# Output of a DFT surrogate for materials that may not exist

Compound	Method	Gibbs energy of GB segregation [eV]
Co host with Li solute at T = 600 K	ML-r2SCAN	-0.24